crystal & space group & functional & average sound velocity [km s⁻¹] \\
\hline
WAg₂F₈ & P-1 & ML-DFT (r2SCAN) & 1.3 \\
In₃GdO₆ & Pca2₁ & ML-r²SCAN+rVV10 & 3.2 \\
Pd₃Fe₂ZnMn₆Sc₂Y₆ & C2/m & ML-DFT (r2SCAN) & 2.7 \\
Ni₄PdTa₅ & P4/mmm & ML-DFT (r2SCAN) & 2.5 \\
C₆H₄ClHgNO₂ & C2/c & ML-r²SCAN+rVV10 & 1.7 \\
Y2Co2Zn & Immm & ML-DFT (r2SCAN) & 2.5 \\
As₁₃H₁₄I₂ & P-1 & ML-r²SCAN+rVV10 & 1.5 \\
AlSbTe₃ & R-3 & ML-r²SCAN+rVV10 & 1.7 \\